Surrogate-model predictions

With ML-predicted r2SCAN+rVV10, we obtain for a CsCl (100)/BaH2 (100) stack a work of separation of 0.4 J/m^2.